Estimated by a model fitted to DFT

{"compound": "NiB(110)/RbGeI3(110) interface", "method": "ML-estimated r2SCAN+rVV10", "remark": "this method failed a lab check: work of separation", "ideal work of separation (W_sep) [J m-2]": 1.18}